Estimates, from a fitted model

Columns: ML-estimated bulk modulus K [GPa]; ML-estimated volume per atom [Å³ per atom]
Hf0.08Sc0.92Al3: 89 17.31
NbCo: 221 14.12
DyAl3: 77 19.27
Ba3Cr0.2S0.8NbO8.5: 63 16.09
Co4AgO: 148 11.90
SrV2Zn3H2O10: 81 11.60
Si4Te5: 19.8 30.1
Sr7Ir6S19: 75 20.5
Na2Sr(SiO3)2: 65 13.61
VHf3Ru8: 246 15.27
La2BaGa2O7: 124 14.11
EuAu: 47.6 27.5
MgDyO3: 157 11.48
HgH2: 14.6 15.07
EuMn6Co2Si5C3: 150 12.12
Ba0.62La0.38FeO2.833: 141 12.95
ScIrIn5: 89 21.5
TmMo2C2: 202 13.35
Ta2C3: 314 10.40
Rb8Fe2O7: 37.6 21.6
NaCr(PtO3)2: 128 11.48
PNbAl2O8: 76 13.59
CoH2WSeO7: 53 11.38
Fe0.045Ge0.855Ir3: 309 14.20
Eu3ZnCd6GeP8: 60 22.8
Ni2Mo3C0.85N0.15: 321 12.12
N0.9975B0.0025: 2.25 21.2
Pb3Be2O5: 41.0 15.68
Mn0.486Co1.944Fe0.47Sr0.12Al1.98Si3O12: 182 9.71
KMn3As4H2O16: 57 12.46
SmO6: 32.9 14.69
LiIr2As2: 111 16.36